# Values estimated by a neural network (not calculations)

formula & symmetry & theory & width of the hyperbolic frequency range [eV] \\
\hline
CoMgPr & Pnma & ML-r2SCAN & 0.000 \\